Surrogate-model predictions (not simulated directly)

Calculations on a-Si₀.₆₈₂B₀.₁₅₃C₀.₁₆₅:H (15 at.% H, 1.802 g/cc) with ML-r2SCAN+rVV10 (remark: a learned potential made the glass) yield a modulus of elasticity of 73 GPa. With ML-r2SCAN, we obtain for amorphous Fe36Ni20B14Ta30 (remark: a learned potential made the glass; the modulus is about 15% above a fully relaxed glass's) a modulus of elasticity of 161 GPa. With ML-r2SCAN+rVV10, we obtain for amorphous As33Se62Te5 (remark: a learned potential made the glass) a modulus of elasticity of 14.6 GPa. Calculations on a-Sn–Ge–As–Se (31 at.% Sn, 28 at.% Ge, 13 at.% As and 28 at.% Se) with ML-r2SCAN+rVV10 (remark: a learned potential made the glass) yield a modulus of elasticity of 38.9 GPa. With ML-r2SCAN+rVV10, we obtain for amorphous tin zirconium zinc oxide (Zr/(Sn+Zr+Zn) = 0.4, Zn/(Sn+Zr+Zn) = 0.18) (remark: a learned potential made the glass) a modulus of elasticity of 126 GPa. Calculations on Mo–Si–B metallic glass (62 at.% Mo, 30 at.% Si and 8 at.% B) with ML-r2SCAN (remark: a learned potential made the glass; the modulus is about 15% above a fully relaxed glass's) yield a modulus of elasticity of 210 GPa. Calculations on amorphous Y61B24P15 with ML-r2SCAN (remark: a learned potential made the glass; the modulus is about 15% above a fully relaxed glass's) yield a modulus of elasticity of 63 GPa. Calculations on amorphous hafnium silicon zirconium oxide (Hf₀.₇₅Si₀.₂Zr₀.₀₅O₂) with ML-r2SCAN+rVV10 (remark: a learned potential made the glass) yield a modulus of elasticity of 130 GPa. Calculations on a-Ge–Si–Se–S (25 at.% Ge, 32 at.% Si, 20 at.% Se and 23 at.% S) with ML-r2SCAN+rVV10 (remark: a learned potential made the glass) yield a modulus of elasticity of 41.2 GPa. Calculations on amorphous Fe58Al12Nb24Ga6 with ML-r2SCAN (remark: a learned potential made the glass; the modulus is about 15% above a fully relaxed glass's) yield a modulus of elasticity of 134 GPa. With ML-r2SCAN+rVV10, we obtain for a-AlLaHfON (16.5 at.% Al, 14.7 at.% La, 12.1 at.% Hf, 27.8 at.% O and 28.9 at.% N) (remark: a learned potential made the glass) a modulus of elasticity of 116 GPa. Calculations on amorphous Zr62Al24N14 with ML-r2SCAN (remark: a learned potential made the glass; the modulus is about 15% above a fully relaxed glass's) yield a modulus of elasticity of 118 GPa. With ML-r2SCAN+rVV10, we obtain for amorphous lanthanum barium zirconium titanium oxide (Ba/(La+Ba+Zr+Ti) = 0.19, Zr/(La+Ba+Zr+Ti) = 0.08, Ti/(La+Ba+Zr+Ti) = 0.08) (remark: a learned potential made the glass) a modulus of elasticity of 70 GPa. Calculations on amorphous silicon zinc calcium oxide (Zn/(Si+Zn+Ca) = 0.24, Ca/(Si+Zn+Ca) = 0.14) with ML-r2SCAN+rVV10 (remark: a learned potential made the glass) yield a modulus of elasticity of 67 GPa. With ML-r2SCAN+rVV10, we obtain for amorphous hafnium lanthanum silicon oxide (La/(Hf+La+Si) = 0.11, Si/(Hf+La+Si) = 0.1) (remark: a learned potential made the glass) a modulus of elasticity of 130 GPa. Calculations on amorphous Ta27Se52Sn21 with ML-r2SCAN+rVV10 (remark: a learned potential made the glass) yield a modulus of elasticity of 39.4 GPa. Calculations on a-Mn–Ge–Te (11 at.% Mn, 40 at.% Ge and 49 at.% Te) with ML-r2SCAN+rVV10 (remark: a learned potential made the glass) yield a modulus of elasticity of 30.0 GPa. Calculations on a-Fe–Si–Te (58 at.% Fe, 29 at.% Si and 13 at.% Te) with ML-r2SCAN+rVV10 (remark: a learned potential made the glass) yield a modulus of elasticity of 105 GPa. Calculations on amorphous Sb29S56Te15 with ML-r2SCAN+rVV10 (remark: a learned potential made the glass) yield a modulus of elasticity of 20.2 GPa. With ML-r2SCAN+rVV10, we obtain for amorphous zirconium lanthanum barium silicon oxide (La/(Zr+La+Ba+Si) = 0.24, Ba/(Zr+La+Ba+Si) = 0.18, Si/(Zr+La+Ba+Si) = 0.12) (remark: a learned potential made the glass) a modulus of elasticity of 84 GPa. With ML-r2SCAN+rVV10, we obtain for amorphous B57Nb43 oxide (remark: a learned potential made the glass) a modulus of elasticity of 50.8 GPa. With ML-r2SCAN+rVV10, we obtain for amorphous zirconium lanthanum hafnium oxide (La/(Zr+La+Hf) = 0.37, Hf/(Zr+La+Hf) = 0.12) (remark: a learned potential made the glass) a modulus of elasticity of 112 GPa. Calculations on amorphous Hf54La43Fe3 with ML-r2SCAN (remark: a learned potential made the glass; the modulus is about 15% above a fully relaxed glass's) yield a modulus of elasticity of 43.7 GPa. Calculations on a-Al-Sc-O (cation ratio Al:Sc = 93:7) with ML-r2SCAN+rVV10 (remark: a learned potential made the glass) yield a modulus of elasticity of 158 GPa. Calculations on amorphous yttrium indium oxide (Y₀.₇₅In₀.₂₅O₁.₅) with ML-r2SCAN+rVV10 (remark: a learned potential made the glass) yield a modulus of elasticity of 110 GPa. With ML-r2SCAN+rVV10, we obtain for amorphous In56S44 (remark: a learned potential made the glass) a modulus of elasticity of 42.3 GPa. With ML-r2SCAN+rVV10, we obtain for amorphous boron silicon zirconium oxide (Si/(B+Si+Zr) = 0.33, Zr/(B+Si+Zr) = 0.09) (remark: a learned potential made the glass) a modulus of elasticity of 39.9 GPa. With ML-r2SCAN+rVV10, we obtain for amorphous aluminum indium gallium oxide (Al₀.₄₈In₀.₃₃Ga₀.₁₉O₁.₅) (remark: a learned potential made the glass) a modulus of elasticity of 125 GPa. Calculations on amorphous Ni64Zr36 with ML-r2SCAN (remark: a learned potential made the glass; the modulus is about 15% above a fully relaxed glass's) yield a modulus of elasticity of 102 GPa. Calculations on a-ZrAlScON (26.8 at.% Zr, 8.9 at.% Al, 1.5 at.% Sc, 50.3 at.% O and 12.6 at.% N) with ML-r2SCAN+rVV10 (remark: a learned potential made the glass) yield a modulus of elasticity of 148 GPa. With ML-r2SCAN, we obtain for a-Ni–N (66 at.% Ni and 34 at.% N) (remark: a learned potential made the glass; the modulus is about 15% above a fully relaxed glass's) a modulus of elasticity of 110 GPa. With ML-r2SCAN+rVV10, we obtain for amorphous Sc50Si34C16 oxide (remark: a learned potential made the glass) a modulus of elasticity of 88 GPa.